Estimates, from a fitted model

# ML-estimated out-of-plane lattice constant [Å]; ML-estimated thermal conductivity [W/(m K)]
LiGaCuF6 (space group P-31c) 9.1, 3.0
Mn5Bi2Pb3O16 (space group P-3m1) 9.7, 1.4
BaLaAgAs2 (space group P-3m1) 8.9, 1.5
Mn0.94Si0.0255Ge0.8245Bi1.99Te5 (space group P-3m1) 23.3, 0.9
SrMn6GeO12 (space group I41/acd) 14.0, 2.8
Mg2PdSn2 (space group I41/amd) 12.0, 26
Ca2Si3Cu (space group P6/mmm) 5.8, 15
Ba2NiSO2 (space group R-3m) 16.3, 1.7